formula & space group & method & adsorption energy of S by RPBE [eV] \\
\hline
V2Cr2C3(110) surface & Cmcm & ML-RPBE & -1.98 \\